A fitted model's guesses

compound  space group  case  functional  remark  acceptor ionization energy (0/-1) [eV]
AlGaAuAgTe$_{4}$  #82  Ni$_{Ag}$  ML-DFT-HSE06  further charges may be stable  1.0
InCaCsS$_{3}$  #62  As$_{S}$  ML-r2SCAN with HSE06 band edges  further charges may be stable  1.6